Task: estimate the ML-DFT (r2SCAN) result for Sc3MgO (Pmmm).
Answer: estimated E_gap 0.00 eV

Task: estimate the ML-DFT (r2SCAN) result for YSc2ZrSb2 (I4mm).
Answer: estimated E_gap 0.00 eV

Q: What does ML-DFT (r2SCAN) give for LaScZn intermetallic (P6̄2m)?
A: The estimated E_gap is 0.00 eV.

Task: estimate the ML-DFT (r2SCAN) result for Rb4MoF10 (Cm).
Answer: estimated E_gap 1.53 eV

Task: estimate the ML-DFT (r2SCAN) result for CaGaSb2 (Pbam).
Answer: estimated E_gap 0.00 eV

Q: What does ML-DFT (r2SCAN) give for Cu₃Te₄ (copper telluride) (C2/m)?
A: The estimated E_gap is 0.00 eV.

Q: What does ML-DFT (r2SCAN) give for Sc₂NiO (scandium nickel oxide) (Cmcm)?
A: The estimated E_gap is 0.00 eV.

Task: estimate the ML-DFT (r2SCAN) result for KNb₂Al₂Sb₃O₁₄ (P1̄).
Answer: estimated E_gap 3.04 eV

Task: estimate the ML-r2SCAN+rVV10 result for Sr₅BiIr₂ intermetallic (I4/mcm).
Answer: estimated E_gap 0.00 eV

Task: estimate the ML-r2SCAN+U+rVV10 result for Tl₂CuNbCl₆ (thallium copper niobium chloride) (R3).
Answer: estimated E_gap 1.01 eV

Q: What does ML-DFT (r2SCAN) give for U₃O₇S (Pm)?
A: The estimated E_gap is 0.50 eV.

Task: estimate the ML-DFT (r2SCAN) result for Ba₃CaPuO₆ (barium calcium plutonium oxide) (R3̄c).
Answer: estimated E_gap 1.19 eV

Q: What does ML-r2SCAN+rVV10 give for Ti3S5Te (P21)?
A: The estimated E_gap is 0.00 eV.

Q: What does ML-DFT (r2SCAN) give for MgSc9In4GeN15 (P-1)?
A: The estimated E_gap is 1.44 eV.

Q: What does ML-DFT (r2SCAN) give for Y₃Mg₃Pt₂Au intermetallic (P6̄2m)?
A: The estimated E_gap is 0.00 eV.

Task: estimate the ML-DFT (r2SCAN) result for Ho₂Cr₃HgPt₆ intermetallic (P6₃/mmc) (remark: 4f levels left out).
Answer: estimated E_gap 0.00 eV